Surrogate-model predictions

ML-r²SCAN+rVV10 gives Ta(110) on LiF(001) (rock salt structure) (remark: this method failed a lab check: a work of adhesion's change between two substrates) a W_sep of 0.38 J m⁻². ML-r²SCAN+rVV10 gives Nb(110) on TaSi2(0001) (C40 structure) (remark: this method has passed no lab check, and failed one on pairs that react) a W_sep of 4.83 J m⁻². ML-r²SCAN+rVV10 gives ZrSi2(001) covered by Ti2InN(10-10) a W_sep of 1.71 J m⁻². ML-r²SCAN+rVV10 gives BaCu4S3(010) covered by Nb2C(100) (remark: this method failed a lab check: work of separation) a W_sep of 2.06 J m⁻². ML-r²SCAN+rVV10 predicts that R-3 ZnPdF6(0001) on R-3c Cr2O3(0001) has a W_sep of 1.52 J m⁻². ML-r²SCAN+rVV10 predicts that R32 Ni3S2(10-11) on Fd-3m Ge(100) (remark: this method failed a lab check: work of separation) has a W_sep of 1.6 J m⁻². ML-r²SCAN+rVV10 gives CaZn2P2(0001) covered by TmAu(100) (remark: this method failed a lab check: work of separation) a W_sep of 2.08 J m⁻². ML-r²SCAN+rVV10 predicts that hexagonal Co(10-10) covered by LaTe(100) has a W_sep of 2.21 J m⁻². ML-r²SCAN+rVV10 gives YbHg(110) covered by YB6(110) a W_sep of 2.39 J m⁻². ML-r²SCAN+rVV10 predicts that Hf2S(10-12) covered by RuAl(100) has a W_sep of 5.31 J m⁻². ML-r²SCAN+rVV10 predicts that P63/mmc CuScO2(11-20) on Cmcm Sr3Sn2O7(100) has a W_sep of 1.57 J m⁻². ML-r²SCAN+rVV10 predicts that MoB2(10-14) covered by Mg(0001) has a W_sep of 2.53 J m⁻². ML-r²SCAN+rVV10 predicts that Pm-3m VRh3(100) on P31c Si3N4(10-10) (remark: this method failed a lab check: work of separation) has a W_sep of 3.57 J m⁻². ML-r²SCAN+rVV10 gives NiSi(011) covered by V2C(010) a W_sep of 4.02 J m⁻². ML-r²SCAN+rVV10 predicts that BiAlO3(11-20) covered by Cu2SnS3(010) has a W_sep of 1.34 J m⁻². ML-r²SCAN+rVV10 gives Ti2C(100) covered by TiIr3(100) a W_sep of 4.96 J m⁻².